Surrogate-model predictions for real and hypothetical materials (not calculations)

## Ag host with Li solute at T = 700 K
ML-DFT-r2SCAN results
intergranular segregation free energy: -0.09 eV

## Al host with As solute at T = 500 K
ML-DFT-r2SCAN results
intergranular segregation free energy: -0.49 eV

## Rh host with Ba solute at T = 450 K
ML-DFT-r2SCAN results
intergranular segregation free energy: -2.18 eV

## Mo host with Ba solute at T = 800 K
ML-DFT-r2SCAN results
intergranular segregation free energy: -2.51 eV

## Ti in Cu at 500 K
ML-DFT-r2SCAN results
intergranular segregation free energy: -0.45 eV

## Ti host with In solute at T = 550 K
ML-DFT-r2SCAN results
intergranular segregation free energy: -0.23 eV

## Ta host with Mg solute at T = 600 K
ML-DFT-r2SCAN results
intergranular segregation free energy: -0.64 eV

## Pd host with Co solute at T = 900 K
ML-DFT-r2SCAN results
intergranular segregation free energy: -0.17 eV

## Sr in Ru at 900 K
ML-DFT-r2SCAN results
intergranular segregation free energy: -1.63 eV

## Br in hcp Co at 650 K
ML-DFT-r2SCAN results
intergranular segregation free energy: -1.10 eV

## Al host with Hg solute at T = 900 K
ML-DFT-r2SCAN results
intergranular segregation free energy: -0.42 eV

## Mo host with K solute at T = 550 K
ML-DFT-r2SCAN results
intergranular segregation free energy: -2.29 eV

## F-doped hcp-Co at 600 K
ML-DFT-r2SCAN results
intergranular segregation free energy: -1.13 eV

## Al host with Pt solute at T = 500 K
ML-DFT-r2SCAN results
intergranular segregation free energy: -0.57 eV

## Ag host with La solute at T = 850 K
ML-DFT-r2SCAN results
intergranular segregation free energy: -0.88 eV

## Rh host with La solute at T = 600 K
ML-DFT-r2SCAN results
intergranular segregation free energy: -1.81 eV

## Ti host with Zr solute at T = 900 K
ML-DFT-r2SCAN results
intergranular segregation free energy: -0.16 eV

## Ni host with Tc solute at T = 900 K
ML-DFT-r2SCAN results
intergranular segregation free energy: -0.22 eV

## Al host with Mg solute at T = 900 K
ML-DFT-r2SCAN results
intergranular segregation free energy: -0.31 eV

## Cu host with Ca solute at T = 450 K
ML-DFT-r2SCAN results
intergranular segregation free energy: -1.41 eV

## Ge in Co at 650 K
ML-DFT-r2SCAN results
intergranular segregation free energy: -0.32 eV

## F in Al at 400 K
ML-DFT-r2SCAN results
intergranular segregation free energy: -0.79 eV

## Cu host with S solute at T = 750 K
ML-DFT-r2SCAN results
intergranular segregation free energy: -0.95 eV

## Pt host with C solute at T = 500 K
ML-DFT-r2SCAN results
intergranular segregation free energy: -0.37 eV